Si/Zn0.5625Mg0.4375Se heterostructure, strained to Ge (110)
functional: ML-HSE06 with spin–orbit coupling
remark: this method failed a lab check
VBO (first layer relative to the second layer): 1.29 eV

ThNi5Si3 [#62]
functional: ML-r2SCAN
formation energy per atom: -0.69 eV per atom

LaAl0.25In0.75O3/KTaO3 heterostructure, strained to CaTiO3 (001)
functional: an ML model of a dielectric-dependent hybrid with spin–orbit coupling
remark: this method failed a lab check
CBO (second layer relative to the first layer): -2.12 eV

Zr4Ru13Au3(1 2 0) surface [#12]
functional: ML-RPBE
ΔE_OH* (RPBE): -1.07 eV

glassy Si0.48Sc0.31Ta0.21O1.95
functional: ML-r2SCAN
remark: a learned potential made the glass
predicted Eg including tail states: 4.04 eV

Fe5Au2Al6 [#123]
functional: ML-r2SCAN
predicted bandgap energy: 0.00 eV

monolayer BiOBr on RuO2(110)
functional: ML-r²SCAN+rVV10 with HSE06 band edges
remark: this method failed a lab check
electron injection barrier: 0.31 eV

DyAl2PBr6 [#12]
functional: ML-r²SCAN+rVV10
remark: without LO-TO splitting
top zone-centre optical mode: 483 cm^-1

monolayer MoSe2 on VSe2
functional: ML-r²SCAN+rVV10 with HSE06 band edges
remark: this method failed a lab check
electron injection barrier: 1.28 eV

AgTaO3/K0.5Na0.5NbO3 heterostructure, strained to Na0.5Ag0.5NbO3 (001)
functional: an ML model of a dielectric-dependent hybrid with spin–orbit coupling
remark: this method failed a lab check
VBO (first layer relative to the second layer): 0.57 eV

Mo3Ge (111) grown on HoS (100)
functional: ML-r²SCAN+rVV10
remark: this method failed a lab check
work of separation: 2.37 J m⁻²

BN [F-43m], Mg on B's site
functional: an ML model of the study of a defect (r²SCAN, against HSE06's band edges, with one trapped carrier's self-interaction removed)
remark: further charges may be stable
E_f(defect) at EF = (EV + EC)/2 for the most favorable chemical potentials: 4.68 eV

Pm-3m MgPd(110) on Pmn21 Cu2ZnSiS4(110)
functional: ML-r²SCAN+rVV10 with HSE06 band edges
remark: this method failed a lab check
electron injection barrier: 1.39 eV

Se2S3F2 [#2], nitrogen substitutional on selenium
functional: ML-HSE06
remark: further charges may be stable
trap level Et − Ev (0/-1): 1.18 eV

La2PdSeO8 [#44]
functional: ML-HSE06
electronic contribution to the dielectric constant: 4.01

glassy Sc0.69Ge0.31O1.66
functional: ML-r²SCAN+rVV10
remark: a learned potential made the glass
formation energy per atom (E_form): -3.09 eV per atom

a-Be0.6Nb0.4O1.16N0.29/GaN interface
functional: ML-r²SCAN with hybrid band edges
remark: a learned potential made the glass; this method failed a lab check
conduction band discontinuity (barrier for electrons): 0.72 eV

SiTe4Ir4RuSe4 [P1], at 300 K
functional: ML-r²SCAN+rVV10
lattice thermal conductivity κl in the absence of isotopic disorder: 12.2 W/(m K)

Cu2HgSiSe3S [Cm]
functional: ML-r2SCAN
electronic dielectric permittivity εel (r2SCAN meta-GGA): 10.4

Sr3BiN (110)/Ca4Sb2O (001) heterojunction
functional: ML-r²SCAN+rVV10 with HSE06 band edges
VBO (film relative to the substrate): 0.86 eV

amorphous SiO2/HfO2 stack with an oxide layer whose cations are 50% barium and 50% technetium
functional: ML-r2SCAN
remark: a learned potential made the glass; this method failed a lab check; the HfO2 is largely crystalline
ΔVt: -0.876 V

Y6Zn5Sn3O20 [#64]
functional: ML-r2SCAN
remark: without LO-TO splitting
top zone-centre optical mode: 707 cm^-1

CaRu2 [#194]
functional: ML-r2SCAN
bulk modulus: 145 GPa

glassy Al0.88Si0.08La0.04O1.54
functional: ML-r2SCAN
remark: a learned potential made the glass
DC dielectric constant: 8.9